Learned estimates of DFT results for materials that may not exist

At the ML-r2SCAN level, V16Si7CO56 [R-3, #148] shows a G of 43 GPa.
According to ML-r2SCAN with HSE06 band edges, the Er5Ga3/α-Ga2O3(0001) interface (remark: this method failed a lab check; 4f levels left out) has an electron Schottky barrier of -0.1 eV.
At the ML-r2SCAN+rVV10 level, single-layer MoSe2 supported on MoSi2(110) shows an unrelaxed interfacial cleavage energy of 0.8 J m-2.
According to ML-r2SCAN, the (013) surface of GaRuTi [Pnma, #62] has a γ_surf of 1.8 J m-2.
According to ML-r2SCAN+rVV10, a-Ga0.45Hf0.33Ti0.22O1.775 (remark: a learned potential made the glass) has a ρ of 6.5 g cm⁻³.
According to ML-r2SCAN with HSE06 band edges, the PdSn4/SiGe(110) interface (remark: this method failed a lab check) has an electron Schottky barrier of 0.8 eV.
According to ML-r2SCAN, the neutral point defect v_Ge in InGe [P2_1/m, #11] (Ge-rich growth conditions) has an E_f of 1.0 eV.
At the ML model of a dielectric-dependent hybrid + SOC level, KTa0.25Nb0.75O3/BaSnO3 on Sr0.5Pb0.5Zr0.75Sn0.25O3(001) (remark: this method failed a lab check) shows a barrier height for holes going from KTa0.25Nb0.75O3 to BaSnO3 of 0.7 eV.